Neural-network predictions for real and hypothetical materials (not simulated directly).

We ran ML-r2SCAN+rVV10 with HSE06 band edges on the Pd(100)/orthorhombic BiVO4(001) interface (remark: this method failed a lab check) and found that its n-SBH is 0.80 eV.
We ran ML-DFT-r2SCAN on Zr2Sn9 (P-3m1) and found that its ΔHf is -0.09 eV atom⁻¹.
When a neutral missing Nb atom in NbNSi (Pnma) (Nb-rich) is calculated with ML-DFT-r2SCAN, the formation energy E_f is 3.29 eV.
We ran ML-r2SCAN with HSE06 band edges on an Al dopant on a Si site in Lu2SiO5 (P21/c) (in the growth that favours it most) (remark: further charges may be stable) and found that its defect formation energy at mid-gap is -0.13 eV.
We ran ML-r2SCAN+rVV10 on glassy boron aluminum oxynitride (B0.85Al0.15O0.358N0.761) (remark: a learned potential made the glass) and found that its volumetric mass density is 2.37 g/cm^3.
When glassy Sn0.86Ga0.14Ox is calculated with ML-r2SCAN+rVV10 (remark: a learned potential made the glass), the ΔEf is -1.76 eV atom⁻¹.
When MgCd4S5 (R3m) is calculated with ML-r2SCAN and r2SCAN+rVV10, the total (electronic + ionic) dielectric constant is 8.2.
We ran ML-DFT-r2SCAN on Y8NiAu2 (C2/m) and found that its modulus of rigidity (G) is 25.2 GPa.
We ran ML-RPBE on the (001) surface of Sc3ReMo4 (Immm) and found that its RPBE adsorption energy of H is -0.76 eV.
When the Al3Cu7Pd4(012) surface (Immm) is calculated with ML-DFT-r2SCAN, the electron work function is 4.59 eV.
When the TaSi2(0001)/ZnGa2O4(111) interface is calculated with ML-r2SCAN+rVV10 (remark: this method failed a lab check), the interfacial work of separation is 2.72 J m-2.
We ran an ML model of a dielectric-dependent hybrid + SOC on the interface of K0.5Na0.5NbO3 with LaAlO3, strained to LaAl0.75Sc0.25O3 (001) (remark: this method failed a lab check) and found that its conduction band lineup (LaAlO3 measured from K0.5Na0.5NbO3) is 2.41 eV.
When the a-SiO2/a-HfO2 interface with Ca–Sn oxide interlayer (cation ratio 50:50) is calculated with ML-DFT-r2SCAN (remark: a learned potential made the glass; this method failed a lab check; the HfO2 is largely crystalline), the threshold-voltage change (ΔVTH) is -0.467 V.
We ran ML-r2SCAN with HSE06 band edges on Ni on a β-Ga2O3(100) substrate (remark: this method failed a lab check) and found that its n-SBH is 0.49 eV.
When Ca4Y25O40 (P2/m) is calculated with ML-r2SCAN, quasi-harmonic to first order, the mean linear thermal expansion coefficient at room temperature from r2SCAN is 8.2 ppm/°C.
When the Ni3Sn4(20-1)/KDyS2(0001) interface is calculated with ML-r2SCAN+rVV10 with HSE06 band edges (remark: this method failed a lab check; 4f levels left out), the n-SBH is 2.86 eV.
We ran an ML model of a learned potential on amorphous As26Sb17Ge11Te33S13 and found that its volumetric mass density is 5.08 g/cm^3.
We ran ML-r2SCAN+rVV10 on C27H29NO6S (P1) and found that its effective mass of holes is 15.3 m_e.
We ran ML-DFT-r2SCAN on the (310) surface of C10H12N6O (C2/c) and found that its specific surface energy is 0.12 J m-2.
When the (111) surface of (ClF6)(GdF4) (P4/n) is calculated with ML-DFT-r2SCAN, the specific surface energy is 0.16 J m-2.
We ran ML-r2SCAN+rVV10 on the Mg3NiSb(010) surface (Amm2) and found that its specific surface energy is 0.79 J m-2.
We ran ML-r2SCAN with HSE06's shift on amorphous As35Ge30Te20Se15 (remark: a learned potential made the glass; this method failed a lab check) and found that its predicted E_Tauc is 0.67 eV.
When ML PdS2 supported on NiSi2(111) is calculated with ML-r2SCAN+rVV10 with HSE06 band edges (remark: this method failed a lab check), the n-SBH is 0.69 eV.
When the SrNd2Ga2O7(011) surface (P21/c) is calculated with an ML model of the study of adsorption in HSE06+D4 (starting from r2SCAN's structures), the energy of adsorption of OH from the D4-corrected HSE06 hybrid functional is 0.74 eV.